Estimates, from a fitted model

Columns: ML-estimated average volume per atom [Å³ per atom]; ML-estimated Knoop hardness [gigapascals]; ML-estimated temperature of fusion [kelvin]; ML-estimated highest phonon frequency [cm-1]
ordered Rb0.4Na0.6MnSb0.6As0.4, 26.0 2.16 1148 260
Li4In2Ge8O21, 11.88 6.5 1432 930
BiCoK (P63/mmc, No. 194), 29.7 1.75 934 260
Cr2CsYO8, 16.80 3.81 1279 980
Pd3Cu, 14.07 1.44 1526 230
Ga2AuAs2O, 18.89 4.60 1131 520
AgTl5Ge4Se12, 27.8 1.01 774 300
Cs2IrF8, 18.90 1.41 551 670
Cs2V2CuP2O12 (P21/c), 15.45 4.81 1133 1300
Fe4ScGe2, 13.69 7.1 1497 330
Fe4Na2Ba3F20, 14.13 2.36 1003 610
H5CaC4SO3F3, 11.06 1.64 476 2900
W3Zn2YbO12 (P21/m, No. 11), 11.89 7.9 1681 950
AuNaS2 (P21/c, No. 14), 21.7 1.06 840 360
InH8N2F5, 8.65 0.99 532 2800
In2V3BO12, 13.40 6.0 1321 1200